Output of a DFT surrogate for known or invented materials (not calculations):

* amorphous Ga12S21Sb13Se54: an ML model of a learned potential volumetric mass density 4.3 g/cm3
* PbSnO3/PbHf0.75Sn0.25O3 on PbZrO3(001): an ML model of a dielectric-dependent hybrid + spin-orbit coupling (remark: this method failed a lab check) conduction-band edge of PbHf0.75Sn0.25O3 above that of PbSnO3 0.7 eV
* Pnma YF3 (010)/Fm-3m K2Pt (110) interface, lattice match 2: ML-r²SCAN+rVV10 with HSE06 band edges valence-band edge of YF3 above that of K2Pt -6.1 eV
* amorphous Al0.66In0.28Si0.06O1.53: ML-r²SCAN+rVV10 (remark: a learned potential made the glass) Young's modulus 133 GPa
* Fm-3m ScS (100) deposited on R-3c InF3 (01-12): ML-r²SCAN+rVV10 (remark: this method failed a lab check) work of separation (WoS) 1.9 J/m²
* V3Bi7O18 (P1, No. 1), point defect Va_V: ML-HSE (remark: further charges may be stable) ε(0/−) − Ev 1.3 eV
* K2Si2Te5 (C2/m, No. 12), (11-1) facet: ML-r²SCAN+rVV10 E_vac − E_VBM 4.7 eV
* amorphous Ge9Se22Te69: ML-r²SCAN+rVV10 (remark: a learned potential made the glass) formation energy 0.1 eV atom⁻¹
* MoNi4B2N2 (P-6m2, No. 187): ML-r²SCAN electrical resistivity at 300 K 26 μΩ-cm
* interface of PbHfO3 with Ba0.5Sr0.5Sn0.25Ti0.75O3, pseudomorphic on SrHfO3(001): an ML model of a dielectric-dependent hybrid + spin-orbit coupling (remark: this method failed a lab check) valence-band edge of PbHfO3 above that of Ba0.5Sr0.5Sn0.25Ti0.75O3 0.7 eV
* film of Cu3Au (111) on SnO2 (110): ML-r²SCAN+rVV10 with HSE06 band edges electron barrier height -0.2 eV
* C4H6B3KO6 (P2_1/c, No. 14): ML-r²SCAN+rVV10 electron band mass 5 m0
* NbVC2 (R-3m, No. 166), (01-12) facet: ML-r²SCAN surface formation energy 1.8 J/m²
* Hf3CuRb16O24 (P-1, No. 2), (010) facet: ML-r²SCAN E_vac − E_VBM 3.0 eV
* GaNi (P2_13, No. 198), (110) facet: ML-RPBE hydrogen adsorption energy calculated with the RPBE functional -0.2 eV
* amorphous Ta0.55Bi0.29Nb0.16O2.21: ML-r²SCAN with HSE06's shift (remark: a learned potential made the glass; this method failed a lab check) predicted Tauc gap 4.1 eV
* 1L-MoSe2 supported on Bi (01-12): ML-r²SCAN+rVV10 unrelaxed work of separation W_sep 0.4 J/m²
* Zn2Ni4Y3 (C2/m, No. 12), (11-1) facet: ML-RPBE hydrogen adsorption energy calculated with the RPBE functional -0.6 eV
* Pt2Si deposited on ZnO (000-1): ML-r²SCAN with HSE06 band edges (remark: this method failed a lab check) electron barrier height 0.6 eV
* Bi2MgB4O10 (P2_1/c, No. 14), point defect O_i: ML-HSE (remark: further charges may be stable) ε(+/0) − Ev 0.8 eV
* 1L-WSSe (Se side down) supported on Ta (110): ML-r²SCAN+rVV10 unrelaxed work of separation W_sep 1.4 J/m²
* CoAg on an a-HfO2 substrate: ML-r²SCAN (remark: a learned potential made the glass; this method failed a lab check) effective metal work function 4.1 eV
* Al4HgP4Se (R3m, No. 160), (0001) facet, from the bulk band edges: ML-HSE E_vac − E_VBM 5.3 eV
* C2H6CsF2Ga (C2/c): ML-r²SCAN+rVV10 predicted energy gap 5.5 eV